These calculated values have been blurred a little, so none is exact

| Formula | Symmetry | System | Theory | Remark | Result |
|---|---|---|---|---|---|
| sinoite (disilicon dinitride oxide) | - | vacancy-O pair (VN–ON) | approximate HSE06 | some electrons of O_N(-3) may be the host's own; v_N can rearrange into a lower defect | binding energy (positive if they attract) (Fermi level at the conduction band's bottom) -0.44 eV |
| boron nitride (BN) | #216 | S-Be pair (SN–BeB) | approximate HSE06 | - | binding energy (positive if they attract) (between neutral defects) 6.89 eV |
| alpha-aluminum oxide | #167 | Y-C pair (YAl–CAl) | approximate HSE06 | - | binding energy (positive if they attract) (C_Al(-1) + Y_Al(0) → C_Al–Y_Al(-1)) 0.48 eV |
| β-gallium(III) oxide | #12 | vacancy-Si pair (VGa–SiGa) | approximate HSE06 | Si_Ga–v_Ga can rearrange into a lower defect; v_Ga can rearrange into a lower defect | binding energy (positive if they attract) (Si_Ga(+1) + v_Ga(-3) → Si_Ga–v_Ga(-2)) 1.51 eV |
| C | Fd-3m | Be on C's site next to Sn on C's site | approximate HSE06 | - | binding energy (positive if they attract) (between neutral defects) 5.32 eV |
| diamond-cubic Ge | Fd-3m | N on Ge's site next to Si on Ge's site | approximate HSE06 | - | binding energy (positive if they attract) (N_Ge(+1) + Si_Ge(0) → N_Ge–Si_Ge(+1)) 0.06 eV |
| wurtzite aluminum nitride | #186 | Mg-C pair (MgAl–CN) | approximate HSE06 | - | binding energy (positive if they attract) (between neutral defects) 1.67 eV |
| HZO (HfZrO4) | #7 | F-C pair (FO–CO), alloy with ordered site occupancy | approximate HSE06 | - | binding energy (positive if they attract) (between neutral defects) 2.64 eV |
| diamond cubic silicon | - | Sb-As pair (SbSi–AsSi) | approximate HSE06 | - | binding energy (positive if they attract) (As_Si(+1) + Sb_Si(+1) + e⁻ → As_Si–Sb_Si(+1)) -0.11 eV |
| α-quartz silica | #154 | N-N pair (NO–NO) | approximate HSE06 | the host may rearrange around N_O–N_O(0); N_O–N_O(0) may not be converged | binding energy (positive if they attract) (N_O(0) + N_O(0) → N_O–N_O(0)) 1.11 eV |
| zircon-type hafnium silicate | - | Ti-N pair (TiHf–NO) | approximate HSE06 | - | binding energy (positive if they attract) (between neutral defects) -0.05 eV |
| monoclinic HfO2 | P21/c | Al on Hf's site next to Si on Hf's site | approximate HSE06 | the host may rearrange around Al_Hf–Si_Hf(+2); the host may rearrange around Al_Hf(+1) | binding energy (positive if they attract) (Al_Hf(+1) + Si_Hf(+1) → Al_Hf–Si_Hf(+2)) 0.71 eV |
| zinc-blende GaAs | F-43m | B on Ga's site next to a vacancy of Ga | approximate HSE06 | B_Ga–v_Ga can rearrange into a lower defect; v_Ga can rearrange into a lower defect | binding energy (positive if they attract) (B_Ga(0) + v_Ga(-1) → B_Ga–v_Ga(-1)) 0.36 eV |
| baddeleyite (zirconium dioxide) | - | Si-C pair (SiZr–CO) | approximate HSE06 | - | binding energy (positive if they attract) (C_O(+2) + Si_Zr(0) → C_O–Si_Zr(+2)) 2.38 eV |
| 4H-silicon carbide | - | S-As pair (SC–AsSi) | approximate HSE06 | - | binding energy (positive if they attract) (Fermi level at the conduction band's bottom) 0.91 eV |
| B1 magnesium oxide | - | N-N pair (NO–NO) | approximate HSE06 | N_O–N_O(+4) may not be converged | binding energy (positive if they attract) (N_O(+1) + N_O(+3) → N_O–N_O(+4)) 3.9 eV |